1. Ag(111) on a ReB2(10−10) (rhenium diboride type) substrate: ML-r2SCAN+rVV10 (remark: this method failed a lab check) work of interfacial separation per unit area 2.74 J/m2
2. Fe(110) on SiC(11−20) (4H structure): ML-r2SCAN+rVV10 (remark: this method failed a lab check) work of interfacial separation per unit area 3.51 J/m2
3. Zn(0001) on a MgAl2O4(001) (spinel type) substrate: ML-r2SCAN+rVV10 (remark: this method failed a lab check) work of interfacial separation per unit area 0.49 J/m2
4. Al3Sc(111) on Sc2O3(110) (bixbyite structure): ML-r2SCAN+rVV10 (remark: this method failed a lab check) work of interfacial separation per unit area 1.14 J/m2